Estimated by a model fitted to DFT

* α-quartz silica (space group P3_221), Al-Nb pair (AlSi–NbSi): surrogate HSE06 (remark: shallow levels aren't counted) (−2/−1) charge transition level above the VBM 7 eV